Crystal & Space group & Method & Mass density [g/cm3] \\
\hline
Ba$_2$RhIr & Amm2, no. 38 & ML-DFT-r2SCAN & 7.80 \\
ZnHfC & P1 & ML-DFT-r2SCAN & 10.3 \\